Neural-network predictions for possibly hypothetical materials (not calculations).

At the ML-rev-vdW-DF2 level, Pr(SH)2Br (space group No. 11) shows a formation energy per atom of -1.14 eV atom⁻¹.
At the ML-HSE06 with spin–orbit coupling level, the InGaP (In content 50%)/AlAsP (P content 6.25%) interface, pseudomorphic on InP(001) (remark: this method failed a lab check) shows a conduction band offset (AlAs0.9375P0.0625 relative to In0.5Ga0.5P) of 0.10 eV.
At the ML-r²SCAN level, Ru3Zn (space group No. 166) shows a formation energy per atom of 0.04 eV atom⁻¹.
According to ML-r2SCAN+rVV10, amorphous (B2O3)0.377(La2O3)0.262(HfO2)0.361 (remark: a learned potential made the glass) has a modulus of elasticity of 81 GPa.
At the ML-HSE06 level, K3Rb3Mn4I4Cl10 (space group No. 139) shows an estimated band gap of 4.56 eV.
According to ML-r2SCAN+rVV10 with HSE06 band edges, Al(001) on Y2O3(110) (bixbyite structure) has an n-SBH of 1.54 eV.
At the ML-r²SCAN level, Si4B4O7N4H2 (space group Pm) shows an electron effective mass m* of 0.78 mₑ.
According to ML-r2SCAN+rVV10, Nb3Ag7Se8 (space group No. 190) has an elastic shear modulus of 19.0 GPa.
At the ML-r²SCAN level, YMg3 (space group No. 63) shows an intraband plasma frequency of 3.88 eV.
According to ML-HSE06 with spin–orbit coupling, Hg0.1875Mg0.8125S/Al0.375Ga0.625As on GaAs(001) (remark: this method failed a lab check) has a valence band offset (Hg0.1875Mg0.8125S relative to Al0.375Ga0.625As) of -1.77 eV.
According to ML-r2SCAN+rVV10, a β′-TaRu(101)/Nb3BN(001) [Cmcm] junction (remark: this method failed a lab check) has a work of separation (WoS) of 4.46 J/m2.
At the ML-HSE06 with spin–orbit coupling level, the AlN/In0.3125Al0.4375Ga0.25N interface, pseudomorphic on Al0.375Ga0.625N(10−10) (remark: this method failed a lab check) shows a valence band offset (AlN relative to In0.3125Al0.4375Ga0.25N) of -0.83 eV.
At the ML model of the study of adsorption in HSE06+D4 (starting from r2SCAN's structures) level, a (11-1)-oriented Sr2GaTaO6 surface (space group No. 14) shows a HSE06-D4 E_ad of H of 0.39 eV.
At the ML-r²SCAN level, BiAsSe2S (space group No. 160) shows an electron effective mass m* of 0.182 mₑ.
At the ML-r²SCAN level, a largely disordered LaRu/HfO2 stack (remark: a learned potential made the glass) shows an unrelaxed work of separation of 3.39 J/m2.
At the ML-r2SCAN+D3 level, amorphous Ge13Si7As17Se52S11 (remark: a learned potential made the glass) shows an estimated E_g excluding tail states of 1.89 eV.
According to ML-r²SCAN, Li2CuVSe2S2 (space group Pmm2) has an isotopically pure average lattice thermal conductivity at 300 K (r2SCAN, BTE) of 4.5 W/m·K.
At the ML-r²SCAN level, Bi2(SiO3)2(SiO4) (space group No. 15) shows a r2SCAN high-frequency relative permittivity of 3.68.
At the ML-r2SCAN+rVV10 with HSE06 band edges level, single-layer GaSe in contact with VS2 (remark: this method failed a lab check) shows an n-SBH of 2.08 eV.
At the ML-r²SCAN level, Rb2Na2MgP2 (space group R-3m) shows a K_0 of 19.7 GPa.
At the ML-r2SCAN+rVV10 level, amorphous Si55Sn40W5 oxide (remark: a learned potential made the glass) shows a modulus of elasticity of 71 GPa.
According to ML-r²SCAN, Sn2Nb2O7 (space group No. 9) has a K_0 of 71 GPa.
According to ML-r²SCAN, amorphous Si0.47Ta0.35Mg0.18O1.378N0.412 (remark: a learned potential made the glass) has an estimated band gap including tail states of 2.80 eV.
According to ML-r2SCAN+rVV10, single-layer ZrNCl in contact with Td-WTe2 has an unrelaxed work of separation W_sep of 0.22 J/m2.
At the ML-r²SCAN level, RbLiLa2F8 (space group No. 47) shows an estimated band gap of 7.14 eV.
According to ML-HSE06, MgSn3Ge3O11 (space group No. 156) has a formation energy per atom of -1.64 eV atom⁻¹.
According to ML-r2SCAN with hybrid band edges, InAs with an Al0.7B0.3O0.6N0.6 overlayer (remark: a learned potential made the glass; this method failed a lab check) has an electron injection barrier of 3.52 eV.
According to ML-HSE06, Ge10H8MnN6O4S2 (space group No. 2) has an electronic dielectric constant of 4.18.
According to ML-r2SCAN with HSE06 band edges, Zr3Cu4Si2 on AlGaN2(10-10) (remark: this method failed a lab check) has an n-SBH of 1.60 eV.
At the ML-r²SCAN level, Cs2RbSm3Ga3H21 (space group I4/mmm) shows an electron effective mass m* of 0.77 mₑ.
At the ML-r2SCAN+rVV10 level, a cubic RbCl(100)/orthorhombic Te2SO7(010) junction (remark: this method failed a lab check) shows a work of separation (WoS) of 0.12 J/m2.
At the ML-r2SCAN+rVV10 level, P42/mnm TaO2(100) on P-6m2 ZrTe(10-10), fit 2 (remark: this method failed a lab check) shows a work of separation (WoS) of 0.51 J/m2.